| Crystal | Space group | System | Method | Remark | Result |
|---|---|---|---|---|---|
| cubic NaCl(110)/rhombohedral Bi<sub>2</sub>Te<sub>2</sub>Se(0001) interface | - | - | ML-r2SCAN+rVV10 | this method failed a lab check | ideal work of separation 0.21 J/m2 |
| rhombohedral Ga<sub>3</sub>RuSc<sub>2</sub> | R-3m, rhombohedral | (01-12) facet | ML-RPBE | - | CO adsorption energy (RPBE) -1.80 eV |
| fcc Ni(111)/trigonal Ag<sub>2</sub>BaS<sub>2</sub>(0001) interface | - | - | ML-r2SCAN+rVV10 with HSE06 band edges | this method failed a lab check | E<sub>c</sub> − E<sub>F</sub> at the interface 0.41 eV |
| tetragonal tin | I4<sub>1</sub>/amd, tetragonal | dilute Fe dopant | ML-DFT-r2SCAN | - | dissolution energy from the elemental solute 1.41 eV |
| monoclinic Ge<sub>2</sub>O<sub>5</sub> | P2<sub>1</sub>, monoclinic | (001) facet | ML-r2SCAN+rVV10 | - | surface formation energy 0.48 J/m2 |
| orthorhombic Cu<sub>7</sub>Sc<sub>6</sub>MgY | Pmm2, orthorhombic | - | ML-DFT-r2SCAN | - | estimated VBM–CBM gap 0.00 eV |
| cubic In<sub>2</sub>HgSe<sub>2</sub>S<sub>2</sub> | F-43m, cubic | - | ML-DFT-r2SCAN | - | r2SCAN electronic dielectric constant 9.0 |
| RbSmAs4O12 | P21/c | - | ML-DFT-r2SCAN | - | electron effective mass 0.54 mₑ |
| TiN(001) on a SnO2-ended BaSnO<sub>3</sub>(001) substrate | - | - | ML-r2SCAN+rVV10 with HSE06 band edges | - | E<sub>c</sub> − E<sub>F</sub> at the interface -0.70 eV |
| amorphous La69Y21Si10 oxide | - | - | an ML model of a learned potential | - | mass per unit volume 5.54 g/cm³ |
| orthorhombic AlMoCN | Pnnm, orthorhombic | - | ML-DFT-r2SCAN | - | enthalpy of formation -0.56 eV atom⁻¹ |
| tetragonal Bi<sub>4</sub>Ni<sub>4</sub>Hf<sub>3</sub> | I-42m, tetragonal | substitutional N on the Bi site | ML-r2SCAN with HSE06 band edges | further charges may be stable | (+1/0) donor level above the valence band 0.15 eV |
| tetragonal SnMgAs<sub>2</sub> | I-42d, tetragonal | substitutional Cu on the Mg site, optimal growth conditions for forming the defect | ML-r2SCAN+rVV10 with HSE06 band edges | further charges may be stable | ΔH<sub>f</sub> (E<sub>F</sub> = E<sub>VBM</sub> + E<sub>g</sub>/2) 0.75 eV |
| triclinic BeZnSe<sub>2</sub> | P-1, triclinic | - | ML-DFT-r2SCAN | - | r2SCAN electronic dielectric constant 5.83 |
| 2L Te | - | - | ML-r2SCAN+rVV10 | this method failed a lab check | W<sub>sep</sub> 0.352 J/m2 |
| amorphous 65.9WO<sub>3</sub>-13.6La<sub>2</sub>O<sub>3</sub>-20.5SiO<sub>2</sub> (mol%) | - | - | ML-r2SCAN+rVV10 | a learned potential made the glass | density (d) 5.43 g/cm³ |
| β-W(110)/cubic ZrB<sub>12</sub>(111) interface | - | - | ML-r2SCAN+rVV10 | this method failed a lab check | ideal work of separation 6.30 J/m2 |
| Ca4Ag4Fe3H22 | P-1 | - | ML-DFT-r2SCAN | - | electron effective mass 1.87 mₑ |
| potassium in ruthenium at 450 K | - | - | ML-DFT-r2SCAN | - | free energy of grain boundary segregation -1.76 eV |
| amorphous Mg45Ti40Ga15 oxide | - | - | ML-DFT-r2SCAN | a learned potential made the glass | static dielectric constant 17.1 |
| cubic SrZrO<sub>3</sub>(100)/Td-WTe<sub>2</sub>(001) interface | - | - | ML-r2SCAN+rVV10 | this method failed a lab check | ideal work of separation 0.45 J/m2 |
| Hg3Zn4Se7 | P63 | Se on Hg's site | ML-r2SCAN with HSE06 band edges | further charges may be stable | (+1/0) donor level above the valence band 0.31 eV |
| orthorhombic AuMn<sub>3</sub>La<sub>4</sub> | Pmm2, orthorhombic | - | ML-DFT (LDA) | - | compression modulus 56 GPa |
| monoclinic Ga<sub>2</sub>Ca<sub>3</sub>As<sub>4</sub> | C2/c, monoclinic | Ga-on-Ca antisite defect | ML-r2SCAN with HSE06 band edges | further charges may be stable | (+1/0) donor level above the valence band 0.31 eV |
| Ba2W2N5 | C2/m | (111) surface | ML-r2SCAN+rVV10 | - | surface formation energy 0.87 J/m2 |
| Na3Ir(SbO2)6 | R-3m | - | ML-DFT-HSE06 | - | high-frequency dielectric constant 4.15 |
| orthorhombic CuNbZr | Pnma, orthorhombic | (112) facet | ML-DFT-r2SCAN | - | E<sub>vac</sub> − E<sub>F</sub> 4.10 eV |
| amorphous As<sub>33</sub>Sb<sub>21</sub>Se<sub>46</sub> | - | - | ML-r2SCAN+D3 | a learned potential made the glass | formation energy -0.04 eV atom⁻¹ |
| Bi2Mg4O9 | P-3c1 | Li on Mg's site | ML-r2SCAN with HSE06 band edges | further charges may be stable | (0/−1) acceptor level above the valence band 1.16 eV |
| SrMgCaAl2N4 | P2/m | - | ML-DFT-HSE06 | - | estimated VBM–CBM gap 3.48 eV |
| triclinic Cs<sub>8</sub>Ge<sub>4</sub>Sb<sub>4</sub>O<sub>3</sub>S<sub>13</sub>I<sub>4</sub> | P1, triclinic | - | ML-r2SCAN+rVV10 | - | compression modulus 13.9 GPa |
| monoclinic BaCu<sub>3</sub>As<sub>2</sub>O<sub>10</sub>H<sub>2</sub> | C2/m, monoclinic | - | ML-DFT-HSE06 | - | high-frequency dielectric constant 3.43 |